Estimated by a model fitted to DFT

When hexagonal Nb3S4(10-10) grown on rhombohedral BaTiO3(11-20) is calculated with ML-estimated r2SCAN+rVV10 (remark: this method failed a lab check: work of separation), the interfacial work of separation is 1.4 J/m2.
We ran ML-estimated r2SCAN+rVV10 on SiO2(001) (α-cristobalite type) with a CuZn(110) overlayer (remark: this method failed a lab check: a work of adhesion's change between two substrates) and found that its interfacial work of separation is 1.5 J/m2.
We ran ML-estimated r2SCAN+rVV10 on δ-MoN-type MoN(10−11) with a CuPd(110) overlayer (remark: this method has passed no lab check, and failed one on pairs that react) and found that its interfacial work of separation is 3.2 J/m2.
When tetragonal Nb5Te4(110) grown on cubic Cu3VS4(100) is calculated with ML-estimated r2SCAN+rVV10 (remark: this method failed a lab check: work of separation), the interfacial work of separation is 0.8 J/m2.
We ran ML-estimated r2SCAN+rVV10 on monoclinic Ga4GeO8(20-1) grown on rhombohedral Ba2PCl(01-12) and found that its interfacial work of separation is 0.8 J/m2.
When P4/mmm MnPd(001) on Pnma SrHfO3(010) is calculated with ML-estimated r2SCAN+rVV10 (remark: this method failed a lab check: work of separation), the interfacial work of separation is 1.7 J/m2.
We ran ML-estimated r2SCAN+rVV10 on Pa-3 PdSb2(111) on Fd-3m NdPt2(111) and found that its interfacial work of separation is 2.7 J/m2.
We ran ML-estimated r2SCAN+rVV10 on P63/mmc Hf(0001) on Cmcm Zr3AlN(010) and found that its interfacial work of separation is 3.6 J/m2.
We ran ML-estimated r2SCAN+rVV10 on WC-type MoP(0001) grown on cubic Pd3Sn(111) and found that its interfacial work of separation is 3.9 J/m2.
We ran ML-estimated r2SCAN+rVV10 on γ-AgI(111)A grown on trigonal SrMg2N2(0001) and found that its interfacial work of separation is 0.6 J/m2.
When hexagonal Ho(0001) grown on hexagonal NbB2(0001) is calculated with ML-estimated r2SCAN+rVV10, the interfacial work of separation is 4.5 J/m2.
We ran ML-estimated r2SCAN+rVV10 on orthorhombic CsPbBr3(010) grown on cubic PrN(100) and found that its interfacial work of separation is 0.6 J/m2.
When La(001) on Na2O(110) (antifluorite structure) is calculated with ML-estimated r2SCAN+rVV10 (remark: this method failed a lab check: a work of adhesion's change between two substrates), the interfacial work of separation is 1.4 J/m2.
We ran ML-estimated r2SCAN+rVV10 on orthorhombic perovskite-type LaInO3(001) with a Sr(001) overlayer (remark: this method failed a lab check: a work of adhesion's change between two substrates) and found that its interfacial work of separation is 1.8 J/m2.
When Pm-3m ZrRu(110) on P4/mbm V3B2(100) is calculated with ML-estimated r2SCAN+rVV10, the interfacial work of separation is 4.7 J/m2.
We ran ML-estimated r2SCAN+rVV10 on Li(110) on VSi2(11−21) (C40 structure) (remark: this method has passed no lab check, and failed one on pairs that react) and found that its interfacial work of separation is 1.7 J/m2.